Machine-learning estimates, not calculations

N on O's site next to interstitial Li in polar orthorhombic HfO2 was studied in ML-HSE06, where its binding energy (positive if they attract) (N_O(+1) + Li_i(+1) → N_O–Li_i(+2)) equals 0.03 eV. Substitutional magnesium on the silicon sublattice paired with a sodium interstitial in hafnon, HfSiO4 was studied in ML-estimated HSE06, where its pair binding energy for a Fermi level at mid-gap equals 1.2 eV. Within surrogate HSE06, a complex of substitutional Bi on the Si sublattice and Pd in place of one Si atom in Si-I is found to have a binding energy in the neutral charge state of 0.82 eV. The Al-on-Si substitution immediately neighbouring Mg occupying one C site in 4H-SiC [P63mc] was studied in ML-estimated HSE06, where its binding energy associated with Al_Si(0) + Mg_C(+2) → Al_Si–Mg_C(+2) equals 1.77 eV. Within estimated HSE06, the Te_N-N_i pair in wurtzite AlN is found to have a binding energy (positive if they attract) (between neutral defects) of 3.83 eV. The nearest-neighbour pair of a single Te atom replacing O and Si at a site normally held by O in alpha-Al2O3 [R-3c] was studied in estimated HSE06, where its binding energy (positive if they attract) (Fermi level at the conduction band's bottom) equals 1.02 eV. Within estimated HSE06, P on the O sublattice and Br occupying one O site on neighbouring sites in zircon, ZrSiO4 is found to have a complex binding energy with E_F at the valence band's top of -1.23 eV. Within ML-estimated HSE06, a complex of substitutional Ca on the Ga sublattice and substitutional La on the Ga sublattice in hexagonal GaN is found to have a fixed-charge binding energy (q = 0) of 0.22 eV. A gallium atom occupying a selenium site paired with tantalum replacing a tungsten atom in 2H-WSe2 [P63/mmc] was studied in ML-predicted HSE06, where its defect-pair binding energy for Ga_Se(+1) + Ta_W(-1) + h⁺ → Ga_Se–Ta_W(+1) equals 0.63 eV. Within ML-predicted HSE06, As substituting for Ga in the first coordination shell of one Hf atom in place of a host Ga atom in β-Ga2O3 [C2/m] is found to have a neutral-state association energy of 0.19 eV. Within surrogate HSE06, a nearest-neighbor pair of substitutional Ge on the Zn sublattice and Ca at a Zn site in zinc-blende ZnSe is found to have a binding energy of the neutral pair of 0.19 eV. Within ML-estimated HSE06, the Sc-on-In substitution in the first coordination shell of substitutional Ni on the In site in zinc-blende InP [F-43m] is found to have a binding energy of the +1 complex of 0.01 eV. Na on Sc's site next to interstitial Fe in bixbyite Sc2O3 was studied in ML-predicted HSE06, where its association energy for Na_Sc(-2) + Fe_i(0) → Na_Sc–Fe_i(-2) equals 0.33 eV. Within estimated HSE06, a single Mg atom replacing Al as a nearest neighbour of a single Zr atom replacing La in rhombohedral LaAlO3 is found to have a fixed-charge binding energy (q = 0) of 0.37 eV. The Mg_Sn-Nb_Sn pair in rutile SnO2 [P42/mnm] was studied in ML-predicted HSE06, where its binding energy of the complex formed via Mg_Sn(0) + Nb_Sn(+1) → Mg_Sn–Nb_Sn(+1) equals 0.58 eV. Within surrogate HSE06, the nearest-neighbour pair of the Ge-on-Si substitution and I on the O sublattice in α-quartz SiO2 is found to have a binding energy for Ge_Si(0) + I_O(0) → Ge_Si–I_O(0) of 1.37 eV. A nearest-neighbor pair of silicon replacing a hafnium atom and barium substituting for zirconium in HfZrO4 [Pc] (an ordered alloy) was studied in ML-estimated HSE06, where its binding energy for all-neutral constituents equals 1.79 eV. Within ML-estimated HSE06, the S-on-O substitution adjacent to substitutional F on the O site in bixbyite In2O3 is found to have an energy gain upon F_O(+1) + S_O(+2) → F_O–S_O(+3) of -0.45 eV. The 1NN complex of Sc occupying one Ga site with B at a site normally held by Zn in crystalline InGaZnO4, with Ga and Zn ordered in rows was studied in estimated HSE06, where its fixed-charge binding energy for B_Zn(+1) + Sc_Ga(0) → B_Zn–Sc_Ga(+1) equals 0.2 eV. C on O's site next to Y on Ce's site in fluorite CeO2 was studied in surrogate HSE06, where its binding energy (positive if they attract) (C_O(+6) + Y_Ce(-1) → C_O–Y_Ce(+5)) equals 1.44 eV. Within ML-HSE06, the Zn_Si-V_N complex in beta-Si3N4 is found to have a binding energy (positive if they attract) (Zn_Si(-1) + v_N(+3) → Zn_Si–v_N(+2)) of 3.1 eV. The Al_Zn-Na_i complex in wurtzite ZnO was studied in ML-predicted HSE06, where its binding energy (positive if they attract) (Al_Zn(+1) + Na_i(+1) → Al_Zn–Na_i(+2)) equals -0.55 eV. Interstitial O as a nearest neighbour of a single Mo atom replacing Zr in monoclinic ZrO2 was studied in surrogate HSE06, where its binding energy, neutral complex from neutral partners equals 2.17 eV. Within ML-predicted HSE06, the Sn_B-V_B pair in cubic BAs [F-43m] is found to have a complex binding energy, Sn_B(+1) + v_B(-2) → Sn_B–v_B(-1) of 1.51 eV.